Throughout this document, values are a machine-learned model's estimates of what the named functional would produce, not calculations or measurements. Some random noise has been added.

Density functional theory with ML-predicted HSE06 puts the sequential binding energy (energy with which the preformed neutral cluster holds one further neutral interstitial) for interstitial iron bound to a vacancy whose nearest neighbours include three N in Ge at 2.0 eV.
In the ML-predicted HSE06 description of a N–Mn defect pair (Nᵢ–Mn(Si)) in zinc-blende SiGe (F4̄3m, ordered alloy), the binding energy (positive if they attract) (between neutral defects) is 1.8 eV.
Density functional theory with ML-predicted HSE06 puts the association energy for neutral pair from neutral constituents (energy cost of separating the pair) for the (Te_Si–F_i) defect complex in silicon-I at about 1.2 eV.
The ML-predicted HSE06 result for the binding energy (positive if they attract) (between neutral defects) of the phosphorus-oxygen pair (P_Ge–O_i) in zinc-blende SiGe (an ordered alloy) is 0.4 eV.
Note on the vacancy-centred Be3SeV cluster in Si-I (remark: all defects neutral): overall binding energy with ML-predicted HSE06 is about 7.3 eV.
At the ML-predicted HSE06 level, the interstitial binding energy (relative to the existing neutral cluster and a distant neutral interstitial, positive if bound) for a single chromium interstitial held at the vacancy-dopant cluster Sn3V in diamond cubic silicon is 2.09 eV.
